Estimates for ideal, clean interfaces

ML-predicted r2SCAN+rVV10 gives AuSn4(110) (Ccce) deposited on TiN(100) (Fm-3m) a work of separation W_sep of 0.9 J m⁻².
ML-predicted r2SCAN+rVV10 predicts that W(110) on Bi2O3(010) (bismite structure) (remark: this method failed a lab check: a work of adhesion's change between two substrates) has a work of separation W_sep of 1.7 J m⁻².
ML-predicted r2SCAN+rVV10 gives P4/mmm MnPd(110) on R-3m RbYS2(10-11) (remark: this method failed a lab check: work of separation) a work of separation W_sep of 0.8 J m⁻².
ML-predicted r2SCAN+rVV10 predicts that MoP(10-10) (P-6m2) deposited on Na(110) (Im-3m) has a work of separation W_sep of 1.7 J m⁻².
ML-predicted r2SCAN+rVV10 predicts that Pnnm PtGe2(110) on R-3m TlBiS2(10-14) (remark: this method failed a lab check: work of separation) has a work of separation W_sep of 0.7 J m⁻².
ML-predicted r2SCAN+rVV10 predicts that CaZrO3(100) (Pnma) deposited on RbLaO2(10-14) (R-3m) has a work of separation W_sep of 1 J m⁻².
ML-predicted r2SCAN+rVV10 gives Os(0001) (P63/mmc) deposited on BaTiO3(11-20) (R3m) (remark: this method failed a lab check: work of separation) a work of separation W_sep of 1.3 J m⁻².
ML-predicted r2SCAN+rVV10 predicts that Pm-3m YZn(100) on Fm-3m NaCl(100) (remark: this method failed a lab check: work of separation) has a work of separation W_sep of 0.4 J m⁻².
ML-predicted r2SCAN+rVV10 predicts that C2/c SrGa4O7(110) on R-3m RbLaO2(10-14) has a work of separation W_sep of 1.5 J m⁻².
ML-predicted r2SCAN+rVV10 gives Cu(111) (Fm-3m) deposited on V3Si(110) (Pm-3n) a work of separation W_sep of 3.9 J m⁻².
ML-predicted r2SCAN+rVV10 gives Y(0001) deposited on LaGaO3(120) (remark: this method failed a lab check: a work of adhesion's change between two substrates) a work of separation W_sep of 2.9 J m⁻².
ML-predicted r2SCAN+rVV10 gives V(111) (Im-3m) deposited on WSi2(101) (I4/mmm) a work of separation W_sep of 5 J m⁻².
ML-predicted r2SCAN+rVV10 gives TiAlN2(001) (P4/mmm) [rock salt (100)] deposited on HfSi2(021) (Cmcm) a work of separation W_sep of 2 J m⁻².
ML-predicted r2SCAN+rVV10 predicts that SrN6(001) (Fddd) deposited on LaOBr(001) (P4/nmm) has a work of separation W_sep of 0.3 J m⁻².
ML-predicted r2SCAN+rVV10 gives Pd(111) deposited on MoC(10−11) (remark: this method has passed no lab check, and failed one on pairs that react) a work of separation W_sep of 4.1 J m⁻².
ML-predicted r2SCAN+rVV10 gives Fd-3m LaMg2(111) on R-3c Ga2O3(01-12) (remark: this method failed a lab check: work of separation) a work of separation W_sep of 2.4 J m⁻².
ML-predicted r2SCAN+rVV10 predicts that NiSi(011) (Pnma) deposited on TiAl(110) (P4/mmm) has a work of separation W_sep of 3.1 J m⁻².
ML-predicted r2SCAN+rVV10 predicts that PrB6(111) (Pm-3m) deposited on MoO2(10-1) (P21/c) has a work of separation W_sep of 1.8 J m⁻².
ML-predicted r2SCAN+rVV10 predicts that SrNiF6(11-20) (R-3m) deposited on TcP3(100) (Pnma) has a work of separation W_sep of 1.6 J m⁻².
ML-predicted r2SCAN+rVV10 predicts that TiAl3(001) (I4/mmm) deposited on RbLaS2(10-14) (R-3m) (remark: this method failed a lab check: work of separation) has a work of separation W_sep of 0.8 J m⁻².
ML-predicted r2SCAN+rVV10 gives PtAl(110) (P213) deposited on SiO2(01-11) (P3221) (remark: this method failed a lab check: work of separation) a work of separation W_sep of 1.9 J m⁻².
ML-predicted r2SCAN+rVV10 predicts that Pd4S(100) (P-421c) deposited on Bi2TeO6(110) (Cmce) (remark: this method failed a lab check: work of separation) has a work of separation W_sep of 1.7 J m⁻².
ML-predicted r2SCAN+rVV10 predicts that Tl(10-11) (P63/mmc) deposited on Mg(10-10) (P63/mmc) has a work of separation W_sep of 1.1 J m⁻².
ML-predicted r2SCAN+rVV10 predicts that TaN(11-20) (P-62m) deposited on NbIr(110) (P4/mmm) has a work of separation W_sep of 3.8 J m⁻².